## Te12Mo2As3P3 in R3
ML-r²SCAN results
enthalpy of formation: -0.06 eV per atom